Estimates from a network trained on simulations for real and hypothetical materials:

a-Si–Sb–Se (10 at.% Si, 12 at.% Sb and 78 at.% Se) by ML-r²SCAN+D3 (remark: a learned potential made the glass) -> formation energy per atom -0.12 eV/atom
amorphous Ti73Nb24Ta3 oxide by ML-r²SCAN+rVV10 (remark: a learned potential made the glass) -> formation energy per atom -3.17 eV/atom
orthorhombic Sr4Sb2S (Cmce), germanium atom occupying a sulfur lattice site by ML-r²SCAN+rVV10 with HSE06 band edges (remark: further charges may be stable) -> (-1/0) acceptor level above the valence band 0.67 eV
cubic K2O(111)/rhombohedral RbDyS2(10-14) interface by ML-r²SCAN+rVV10 with HSE06 band edges (remark: 4f levels left out) -> ΔEv (K2O relative to RbDyS2) 1.03 eV
rhombohedral Sr2Pb(AsO4)2 (R-3m), one strontium and one lead atom with their lattice sites swapped, charge: 0 by ML-DFT (r2SCAN) -> energy required to interchange two atoms on nearby lattice sites 0.31 eV
hexagonal Bi2Te3 (bismuth telluride) (P63mc) by ML-DFT (r2SCAN) -> K0 20.5 GPa
orthorhombic BaYCuTe3 (barium yttrium copper telluride) (Cmcm), magnesium atom occupying a copper lattice site by ML-hybrid DFT (HSE06) (remark: further charges may be stable) -> (0/+1) donor level above the valence band 1.11 eV
In(101) on Ca-ended CaTiO3(010) (orthorhombic perovskite structure) by ML-r²SCAN+rVV10 (remark: this method failed a lab check) -> work of separation 0.67 J m⁻²
triclinic (B2As3H12)(BF4) (P1) by ML-hybrid DFT (HSE06) -> predicted band-gap energy 6.12 eV
orthorhombic Rb6Zn2Ge3O10 (Pmc21) by ML-DFT (r2SCAN) -> mh* 6.2 m₀
monoclinic ZnGa2Se4 (zinc gallium selenide) (P2/m), (001) face by ML-r²SCAN+rVV10 -> E_vac − E_VBM 5.96 eV
Ti(Mo) alloy at 700 K by ML-DFT (r2SCAN) -> free energy change per solute atom on segregation from the bulk to grain boundaries -0.41 eV